Surrogate-model predictions

surrogate r2SCAN+rVV10 run on cubic ZrN(100) on top of hexagonal NbGe2(0001) finished: work of separation = 2.22 J/m²
surrogate r2SCAN+rVV10 run on P63mc AlN(0001)A on Fm-3m Cs2GeF6(111) finished: work of separation = 1.03 J/m²
surrogate r2SCAN+rVV10 run on W(100) [Im-3m] on top of orthorhombic CaCl2(100) (remark: this method failed a lab check: work of separation) finished: work of separation = 0.78 J/m²
surrogate r2SCAN+rVV10 run on cubic Nb(110) on top of hexagonal MoS2(0001) (remark: this method failed a lab check: work of separation) finished: work of separation = 1.77 J/m²
surrogate r2SCAN+rVV10 run on cubic LuRh2(110) on top of rhombohedral Ga2O3(01-12) (remark: this method failed a lab check: work of separation) finished: work of separation = 2.57 J/m²
surrogate r2SCAN+rVV10 run on cubic TbAs(100) on top of cubic ZrRh3(111) finished: work of separation = 2.7 J/m²
surrogate r2SCAN+rVV10 run on orthorhombic RuP2(010) on top of tetragonal GeO2(101) finished: work of separation = 1.98 J/m²
surrogate r2SCAN+rVV10 run on cubic ScPd3(100) on top of tetragonal BaCu2O2(101) (remark: this method failed a lab check: work of separation) finished: work of separation = 1.5 J/m²